Surrogate-model predictions for known or invented materials.

[ML-r2SCAN] Zr-Nb-Ni-Sn compound Zr4NbNi5Sn5 (R3m): plasma frequency = 1.6 eV
[ML-r²SCAN+rVV10] Tl2SCl6 (Fm-3m): shear modulus = 10 GPa
[ML-HSE06] strontium gallium phosphide Sr5Ga2P6 (Pbam), N_P (remark: further charges may be stable): transition level above valence band (0/-1) = 0.9 eV
[ML-r2SCAN] Y5MgAg4 (P4/mmm), neutral Mg vacancy, Mg-rich: defect formation energy = 1.4 eV
[ML-r²SCAN with HSE06 band edges] strontium tin ruthenium oxide Sr6SnRu3O13 (Fm-3), Sr_i, under the most favorable growth conditions for the defect (remark: further charges may be stable): formation energy with Fermi level in mid gap = 4.9 eV
[ML-r2SCAN] bismuth copper oxide BiCuO2 (Pbcn), (121) slab: ionization energy = 4.4 eV
[ML-r²SCAN+rVV10] gold hafnium sulfide Au2HfS3 (Pm) (remark: without LO-TO splitting): top optical phonon = 392 cm-1
[ML-r²SCAN+rVV10 with HSE06 band edges] VFeSb (110) (F-43m)/SiO2 (001) (I-42d) heterointerface: valence offset (film less substrate) = 4.1 eV
[ML-r2SCAN] amorphous Si61K28Na11 oxide (remark: a learned potential made the glass): static dielectric constant = 5.8
[ML-r2SCAN] Rh2Ge contact on diamond (110): interface energy = 4.3 J/m²
[ML-r2SCAN] Lu2InGaPbF14 (101) (Pm): ionization energy = 8.5 eV
[ML-HSE06 on a learned potential's paths] PbPt(PO4)2 (C2/m), O vacancy hopping, ion charge: -2, path: the easiest: migration barrier = 1.0 eV
[ML-r2SCAN] barium titanium oxide Ba2TiO4 (Pbam), (201) slab: ionization energy = 3.7 eV
[ML-r²SCAN+rVV10] cadmium beryllium selenide Cd2BeSe3 (Imm2): mean lattice thermal conductivity with one isotope of each element at 300 K by the Boltzmann equation in r2SCAN = 6 W/(m K)
[ML-r²SCAN+rVV10] KMg2Ag3 (P6/mmm), (11-20) surface: work function = 3.3 eV
[ML-r²SCAN+rVV10 with HSE06 band edges] I41md NbAs(101) on I41/amd LuPO4(100) (remark: this method failed a lab check): electron barrier = 3.4 eV
[ML-r2SCAN] lanthanum platinum gallium hydride LaPtGaH2 (P63/mmc), (10-10) slab: surface energy = 1.0 J/m2
[ML-HSEsol] zinc aluminum tin arsenide ZnAl2SnAs4 (I-42m): static permittivity = 12
[ML-r²SCAN+rVV10] glassy Hf16.5La15.7Al7.1O48N12.8 (remark: a learned potential made the glass): formation energy = -3.2 eV/atom
[ML-r²SCAN+rVV10] sodium osmium oxide Na3Os4O12 (Im-3): energy of formation = -1.4 eV/atom
[ML-r2SCAN] Fe solute in Au at 900 K: free energy of segregation to grain boundaries = -0.1 eV
[ML-r2SCAN] strontium scandium hafnium nitride SrSc3HfN5 (P2/m): energy of formation = -1.9 eV/atom
[ML-r²SCAN+rVV10 with HSE06 band edges] Bi2O2Se (103) (I4/mmm)/Mg2Sn (110) (Fm-3m) heterointerface, fit 3: valence offset (film less substrate) = -1.7 eV
[ML-r²SCAN with HSE06 band edges] ZrW2 contact on InGaAs2 (110) (remark: this method failed a lab check): electron barrier = -0.2 eV
[ML-r²SCAN+rVV10] K (110) coating on Li3PO4 (110) (lithiophosphate type) (remark: this method failed a lab check): work of separation = 0.2 J/m²
[ML-r2SCAN] Hf-Cu-Al compound Hf3Cu2Al3 (Cmcm): predicted band gap = 0.0 eV
[ML-r2SCAN] stack with Zr oxide between amorphous SiO2 and amorphous HfO2 at a coverage of 10.9×10¹⁴ cations/cm² (remark: a learned potential made the glass; this method failed a lab check; the HfO2 is largely crystalline): threshold shift = -0.09 V
[ML-HSE06] ErMgAsO (P4/nmm), (101) surface, from the bulk band edges (remark: 4f levels left out): ionization energy = 4.0 eV
[ML-r²SCAN+rVV10 with HSE06 band edges] CsSnPS4 (Pnma), S_Cs (remark: further charges may be stable): transition level above valence band (+1/0) = 0.7 eV
[ML-r²SCAN+rVV10] Cr (110) coating on Al-terminated LiAlO2 (101) (γ-LiAlO2 type) (remark: this method failed a lab check): work of separation = 2.1 J/m²
[ML-r²SCAN+rVV10 with HSE06 band edges] Re (0001) coating on SiC (11−20) (4H structure): electron barrier = 1.5 eV
[ML-r²SCAN+rVV10] PrHg (100) (Pm-3m)/AlInN2 (110) (Pmc21) [wurtzite (10-10)] interface, fit 2 (remark: this method failed a lab check): work of separation = 2.7 J/m²